Learned estimates of DFT results for real and hypothetical materials

PdSn₄ on top of AlGaSb₂(001) / ML-r2SCAN with HSE06 band edges (remark: this method failed a lab check) / electron barrier 0.49 eV
tetragonal Cu₈Be₁₅PuGa₈Te₃₂ (P-4, No. 81) / ML-HSEsol / predicted band gap 0.67 eV
monoclinic La₂InAlSe₆ (P2₁/c, No. 14), Sc_{La} / ML-HSE06 (remark: further charges may be stable) / transition level above valence band (+1/0) 0.01 eV
hexagonal Sr₂Zn₂P₂S (P6₃/mmc, No. 194), Vac_{Sr}⁰, Sr-rich limit / ML-r2SCAN / formation energy 4.73 eV
monoclinic SrLi₂FeMo₂S₆ (C2/c, No. 15) / ML-r2SCAN+rVV10 / formation energy -1.24 eV per atom
(0001) trigonal La₄NbRuSe₃S₂ surface (P-3m1, No. 164) / ML-r2SCAN / adsorption energy of CH3 by r2SCAN 0.11 eV
orthorhombic SbAsS₃ (Pnma, No. 62), Hᵢ / an ML model of the study of a defect (r2SCAN+rVV10, against HSE06's band edges) (remark: further charges may be stable) / defect's formation energy in mid-gap, under the growth that favours it 0.79 eV
(130) orthorhombic Zr₃MoN₆ surface (Cmc2₁, No. 36), from the bulk band edges / ML-r2SCAN / ionization potential 5.21 eV
hexagonal Ti₂GaC(0001) on top of orthorhombic Ca₂Si(100) / ML-r2SCAN+rVV10 (remark: this method failed a lab check) / work of separation 1.83 J/m²
hexagonal NbB₂(10-11) on top of tetragonal SnO(001) / ML-r2SCAN+rVV10 (remark: this method failed a lab check) / work of separation 0.88 J/m²
NH4AlBP2O8(OH) (P21/c) / ML-r2SCAN / hole mass 10.9 m_e
monoclinic Zr₁₀F₁₈N₂O₈Zn (P2₁/c, No. 14), Vac_{F} / ML-HSE06 (remark: further charges may be stable) / transition level above valence band (0/-1) 2.69 eV
non-crystalline SiAlOxNy (Si:Al = 58:42, O:N = 63:37) / an ML model of a learned potential / density 2.77 g/cm³
hexagonal Li₄FeRh₅O₁₁ (P6₃/mmc, No. 194) / ML-PBEsol+U, on the structure from r2SCAN+U / electronic permittivity 8.2
trigonal CaZnO₂ (P3m1, No. 156) / ML-r2SCAN, without spin-orbit coupling, over all directions / mean electron effective mass 0.35 electron masses
MgPtF6 (R-3) / ML-r2SCAN (remark: without LO-TO splitting) / highest zone-center phonon frequency 624 cm⁻¹